Learned estimates of DFT results for materials that may not exist (not simulated directly)

With ML-r2SCAN meta-GGA, we obtain for orthorhombic Pd7Cu16MgCa2Ba14 in Immm an elastic constant (C66) of 19.0 GPa.
Calculations on monoclinic InSi3Se3S3 in P2/c with ML-r²SCAN+rVV10 yield an elastic constant (C66) of 12.8 GPa.
With ML-r²SCAN+rVV10, we obtain for Bi2MoO5Cl2 in C2/m an elastic constant (C66) of 21.1 GPa.
With ML-r²SCAN+rVV10, we obtain for Si12H11CuBrN3O in P-1 an elastic constant (C66) of 11.6 GPa.
With ML-r2SCAN meta-GGA, we obtain for orthorhombic Zn6PdRh5 in Cmmm an elastic constant (C66) of 52.5 GPa.
Calculations on Al3Hg2P3S4O12 in P-42c with ML-r²SCAN+rVV10 yield an elastic constant (C66) of 27.4 GPa.
Calculations on tetragonal Ir4Sr5Y in P4/mmm with ML-r2SCAN meta-GGA yield an elastic constant (C66) of 23.0 GPa.
Calculations on TiIr6Ge5 in Cmmm with ML-r2SCAN meta-GGA yield an elastic constant (C66) of 72.9 GPa.
Calculations on tetragonal PtHgSr2N in P4/mmm with ML-r2SCAN meta-GGA yield an elastic constant (C66) of 19.7 GPa.
With ML-r2SCAN meta-GGA, we obtain for tetragonal ZrNi2Ti2 in P42/mnm an elastic constant (C66) of 54.2 GPa.
Calculations on LiCa4Y4Au3Se12 in C2/m with ML-r2SCAN meta-GGA yield an elastic constant (C66) of 26.3 GPa.
Calculations on orthorhombic NiCaSrGeSi2 in Fmmm with ML-r2SCAN meta-GGA yield an elastic constant (C66) of 34.8 GPa.
Calculations on CoPt2RhO5 in Imm2 with ML-r²SCAN+U yield an elastic constant (C66) of 50.3 GPa.
Calculations on orthorhombic In3YSe6 in Cmcm with ML-r²SCAN+rVV10 yield an elastic constant (C66) of 19.2 GPa.
Calculations on monoclinic Co6V3GeAs9 in P21/m with ML-r2SCAN meta-GGA yield an elastic constant (C66) of 93.6 GPa.
Calculations on tetragonal AgNiGa2Al7Ca in I4mm with ML-r2SCAN meta-GGA yield an elastic constant (C66) of 47.5 GPa.
With ML-r²SCAN+U, we obtain for orthorhombic Ta8Sr2Ba6Se15O5 in Pbam an elastic constant (C66) of 35.6 GPa.
With ML-r²SCAN+rVV10, we obtain for tetragonal RhFeO2 in P-4m2 an elastic constant (C66) of 57.2 GPa.
Calculations on CaIn5Al in P4/mmm with ML-r2SCAN meta-GGA yield an elastic constant (C66) of 16.4 GPa.
With ML-r2SCAN meta-GGA, we obtain for monoclinic Ta8Ge2B3Pt9 in Pm an elastic constant (C66) of 114.4 GPa.
Calculations on Mg3Y2NbN6 in C2/m with ML-r2SCAN meta-GGA yield an elastic constant (C66) of 98.4 GPa.
With ML-r2SCAN meta-GGA, we obtain for triclinic Y2BaSi2O7F2 in P-1 an elastic constant (C66) of 50.8 GPa.
With ML-r2SCAN meta-GGA, we obtain for La5Ta2O12 in C2/m an elastic constant (C66) of 52.9 GPa.
With ML-r2SCAN meta-GGA, we obtain for orthorhombic Mg10Si12Sn3Pd8Au2 in Pma2 an elastic constant (C66) of 47.9 GPa.